Surrogate-model predictions

| Formula | Space group | System | Theory | Result |
|---|---|---|---|---|
| α-Al2O3 | - | Cu at an interstitial site in the first coordination shell of Na on the Al sublattice | ML-HSE06 | binding energy of the neutral pair 9.99 eV |
| 4H-SiC | - | Be_Si-N_i pair | ML-estimated HSE06 | binding energy (positive if they attract) (Be_Si(-1) + N_i(0) → Be_Si–N_i(-1)) 2.4 eV |
| monoclinic HfO2 | - | nearest-neighbour pair of C on the O sublattice and the Cd_Hf substitutional defect | estimated HSE06 | binding energy associated with C_O(+6) + Cd_Hf(-2) → C_O–Cd_Hf(+4) 3.7 eV |
| β-Ga2O3 | C2/m | V_O-K_i complex | estimated HSE06 | pair binding energy for a Fermi level at mid-gap -0.49 eV |
| wurtzite GaN | - | substitutional As on the N sublattice paired with substitutional Cl on the N sublattice | ML-predicted HSE06 | binding energy (positive if they attract) (As_N(0) + Cl_N(0) → As_N–Cl_N(0)) 0.15 eV |
| monoclinic ZrO2 | - | Y_Zr-O_i pair | ML-estimated HSE06 | binding energy (positive if they attract) (between neutral defects) 1.01 eV |
| bixbyite In2O3 | Ia-3 | Ga-on-In substitution directly beside P substituting for O | estimated HSE06 | binding energy (positive if they attract) (Ga_In(0) + P_O(+1) → Ga_In–P_O(+1)) 0.96 eV |
| α-quartz SiO2 | P3221 | Mg on Si's site next to interstitial Cu | ML-estimated HSE06 | fixed-charge binding energy for Mg_Si(-2) + Cu_i(-1) → Mg_Si–Cu_i(-3) -0.39 eV |